BaxSr1−xTiO3 (x = 0.5)/BaSnxTi1−xO3 (x = 0.25) heterojunction, strained to SrHf0.75Ti0.25O3 (001) by an ML model of a dielectric-dependent hybrid + SOC (remark: this method failed a lab check) → Ev(Ba0.5Sr0.5TiO3) - Ev(BaSn0.25Ti0.75O3) 0.3 eV
tetragonal BaPb4Se5 (space group I4/m, No. 87), Ba monovacancy (V_Ba) by ML-r2SCAN+rVV10 with HSE06 band edges (remark: further charges may be stable) → trap level Et − Ev (0/1-) 0.0 eV
tetragonal Sr5Sb2OS (101) surface (space group P4/mmm, No. 123), from the bulk band edges by ML-r2SCAN+rVV10 → ionization potential 2.7 eV
rhombohedral BaSrIn4Pd2 (space group R-3m, No. 166) by ML-DFT-r2SCAN → intrinsic resistivity at 300 K 31 μΩ·cm
amorphous Fe-Ni-P (39 at.% Ni and 17 at.% P, balance Fe) by ML-DFT-r2SCAN (remark: a learned potential made the glass) → formation energy -0.1 eV/atom
PdTe2(0001) on top of K2Se(110), fit 2 by ML-r2SCAN+rVV10 (remark: this method failed a lab check) → interfacial work of separation 0.4 J/m²
orthorhombic Ba2Mg4AlSi (space group Cmmm, No. 65) by ML-DFT-r2SCAN → elastic shear modulus 23 GPa
orthorhombic CrO (chromous oxide) (space group Imm2, No. 44), (110)-oriented surface by ML-DFT-r2SCAN → specific surface energy 1.2 J/m²
orthorhombic Ba2SrZrTl2S6 (space group Pmm2, No. 25) by ML-r2SCAN+rVV10 → elastic shear modulus 22 GPa
PtGe2/GaP(001) by ML-r2SCAN with HSE06 band edges (remark: this method failed a lab check) → electron Schottky barrier 1.4 eV
W3Ta on SiO2 by ML-DFT-r2SCAN (remark: a learned potential made the glass; this method failed a lab check) → effective work function of the metal on the dielectric 4.1 eV
orthorhombic VNi6Ir (space group Amm2, No. 38) by ML-DFT-r2SCAN → Drude plasma frequency 3.2 eV
Ga2O3(100) (β-gallia type)–In(101) interface by ML-r2SCAN+rVV10 with HSE06 band edges → electron Schottky barrier 0.3 eV
tetragonal CaNi2O4 (112) surface (space group I41/a, No. 88), from the bulk band edges by ML-DFT-HSE06 → ionization potential 6.2 eV
Zn2Te3 (space group R-3m), (01-15) surface by ML-r2SCAN+rVV10 → E_vac − EF 5.2 eV
amorphous As55Ge14Se31 by an ML model of a learned potential → ρ_mass 4.4 g/cm3
monoclinic Sc4CS (space group P2/m, No. 10), neutral C monovacancy (V_C), C-rich limit by ML-DFT-r2SCAN → ΔEf 2.3 eV
NbCrN/Si(110), with interfacial Pt by ML-DFT-r2SCAN → interface energy 0.0 J/m²
Sc3AsC (space group Pm-3m), Sc migration by the interstitial mechanism, path: the easiest by ML-r2SCAN on a learned potential's paths → migration energy ΔEm 0.5 eV
tetragonal Li2PrAlO4 (space group I-42m, No. 121), Al vacancy migration, ion charge: 2, path: the easiest by ML-HSE06 on a learned potential's paths → migration energy ΔEm 2.5 eV
triclinic CaMgMo2O8 (space group P-1, No. 2) by ML-r2SCAN+U → formation energy -2.5 eV/atom
rhombohedral TlBa2TaO6 (10-11) surface (space group R-3, No. 148) by ML-DFT-r2SCAN → specific surface energy 1.1 J/m²
amorphous S-As-Se (41 at.% As and 14 at.% Se, balance S) by ML-r2SCAN+D3 (remark: a learned potential made the glass) → formation energy 0.0 eV/atom
amorphous S-Te-Se-Sb (28 at.% Te, 24 at.% Se and 20 at.% Sb, balance S) by ML-DFT-r2SCAN (remark: a learned potential made the glass) → low-frequency dielectric constant 24